These calculated values have been blurred a little, so none is exact.

What does approximate r2SCAN+rVV10 give for the work of separation of rhombohedral MoS2(0001)/cubic PbTe(100)? 0.4 J/m².
With approximate r2SCAN+rVV10, the work of separation for a film of Nb(110) on Al2O3(11−20) (corundum type) (remark: this method failed a lab check: a work of adhesion's change between two substrates) is 2.57 J/m².
What does approximate r2SCAN+rVV10 give for the work of separation of a film of Ir(001) on ZrO2(111) (baddeleyite type) (remark: this method failed a lab check: a work of adhesion's change between two substrates)? about 1.90 J/m².
Question: For Fd-3m Ge(111) on P-1 Bi4O7(010), what is the work of separation in approximate r2SCAN+rVV10? Answer: about 1.6 J/m².
Entry for Cmcm NiB(110) on I41/a CaMoO4(001) (remark: this method failed a lab check: work of separation): approximate r2SCAN+rVV10 work of separation = about 0.97 J/m².
In this work, the work of separation for hexagonal GaS(0001)/orthorhombic FeP2(010) at the approximate r2SCAN+rVV10 level is about 0.21 J/m².
What does approximate r2SCAN+rVV10 give for the work of separation of CuPd(110) on YF3(111) (β-YF3 structure) (remark: this method failed a lab check: a work of adhesion's change between two substrates)? about 0.50 J/m².
According to approximate r2SCAN+rVV10, the work of separation for cubic LuMg(110)/orthorhombic YAlO3(100) (remark: this method failed a lab check: work of separation) equals about 2.52 J/m².
For orthorhombic Ba2ZnSb2(010)/cubic BAs(110), approximate r2SCAN+rVV10 gives the work of separation as about 0.84 J/m².
For the work of separation of Pbcn W2C(101) on Pm-3m NiAl(111), approximate r2SCAN+rVV10 yields about 5.16 J/m².
Approximate r2SCAN+rVV10 predicts the work of separation for wurtzite-derived Mg2PN3(100)/orthorhombic LaGaO3(110) to be about 1.81 J/m².
When Fm-3m Ag(110) on Pnma Co2Si(001) is treated with approximate r2SCAN+rVV10, the work of separation is about 2.22 J/m².
The approximate r2SCAN+rVV10 result for the work of separation of monoclinic YNbO4(22-1)/rhombohedral YOF(0001) is about 1.52 J/m².
For Ccce AuSn4(010) on Pm-3m TiRu(100), the approximate r2SCAN+rVV10 work of separation is 3.6 J/m².
